ML estimates for known or invented materials (not first-principles results)

With ML-HSE06 on a learned potential's paths, we obtain for O vacancy diffusion in GaGeH$_3$CO$_3$ (R$\bar{3}$) (ion charge: -2, path: the easiest) an activation energy for migration of 1.0 eV.